Zn0.625Cd0.375Se/Hg0.4375Mg0.5625Se on Zn0.625Cd0.375Se(001); ML-HSE06 + spin-orbit coupling (remark: this method failed a lab check); conduction band lineup (Hg0.4375Mg0.5625Se measured from Zn0.625Cd0.375Se) -0.40 eV